Properties predicted by machine learning

crystal; symmetry; system; method; remark; energy of defect formation with the Fermi level at the gap centre [eV]
ZnFe2Se4; Fd-3m; Se_i, optimal growth conditions for forming the defect; ML-r2SCAN with HSE06 band edges; further charges may be stable; 1.90
La3ZnInS7; P6_3; Zr_La, optimal growth conditions for forming the defect; ML-r2SCAN with HSE06 band edges; further charges may be stable; 1.13
SrBiO2Cl; Cmcm; O_Cl, optimal growth conditions for forming the defect; ML-r2SCAN with HSE06 band edges; further charges may be stable; 1.19
Ag2SnSeS2; Cc; Pd_Ag, optimal growth conditions for forming the defect; ML-r2SCAN with HSE06 band edges; further charges may be stable; 1.03